{"compound": "Hf1 Ru1", "space_group": "P4/mmm", "method": "ML-r²SCAN", "electron-phonon resistivity at 300 K [uOhm cm]": 5.8}